formula  symmetry  system  theory  remark  result
Al3Sc(111) on C(001) (diamond structure)  -  -  ML-r2SCAN+rVV10 with HSE06 band edges  -  φ<sub>Bn</sub> 4.21 eV
CaNiIn  P-62m  In and Ni on each other's sites, charge: 0  ML-r2SCAN meta-GGA  -  E<sub>f</sub> (close antisite pair) 1.00 eV
VNi3 on GaAs(001)  -  -  ML-r2SCAN meta-GGA  -  interface energy E<sub>int</sub> 1.01 J/m2
Ni<sub>3</sub>Sn<sub>4</sub>(100)/BaO(100) interface  -  -  ML-r2SCAN+rVV10 with HSE06 band edges  this method failed a lab check  φ<sub>Bn</sub> 0.74 eV